According to ML-r²SCAN, a (10-1)-oriented C8H5BrO3 surface (P21/c) has an ionization potential of 5.83 eV.

According to ML-HSE, YMg3N3 (R-3) has a static permittivity of 17.2.

At the ML-r²SCAN level, a stack with a mixed oxide of lutetium (50%) and neodymium (50%) between amorphous SiO2 and amorphous HfO2 (remark: a learned potential made the glass; this method failed a lab check; the HfO2 is largely crystalline) shows a threshold shift of -0.415 V.

At the ML-r2SCAN+rVV10 level, amorphous germanium-silicon-selenium (27 at.% Ge, 36 at.% Si and 37 at.% Se) (remark: a learned potential made the glass) shows a formation energy of -0.08 eV/atom.

According to ML-r2SCAN+rVV10, tetragonal BiOI (001) deposited on Ho2S2Te (103) (I4/mmm) (remark: this method failed a lab check) has a work of separation of 0.32 J/m².

According to ML-r2SCAN+rVV10, Y2Co4IrSe13 (Pnnm) has an energy of formation of -0.74 eV per atom.

According to an ML model of a dielectric-dependent hybrid + spin-orbit coupling, the β-Ga1.25Al0.75O3/β-Ga0.75Al1.25O3 heterojunction, pseudomorphic on β-Al0.25Ga1.75O3(010) (remark: this method failed a lab check) has an electron barrier from the first layer into the second of 0.52 eV.

According to ML-r²SCAN, ScRh3 on c-BN(110) has an interface energy of 3.18 J/m².

At the ML-r2SCAN with HSE06 band edges level, Zr on La's site in LaO(NO3) (Amm2) (remark: further charges may be stable) shows a transition level above valence band (+1/0) of 3.30 eV.

According to ML-r2SCAN+rVV10, a (101)-oriented BiOF surface (Pnma) (from the bulk band edges) has an ionization potential of 6.03 eV.

According to ML-r²SCAN, FrBa2Na2Zn4B2P7 (P-1) (remark: without LO-TO splitting) has a top optical phonon of 918 cm⁻¹.

At the ML-r2SCAN+rVV10 level, bilayer TaNiTe2 (remark: this method failed a lab check) shows a work of separation of 0.372 J/m².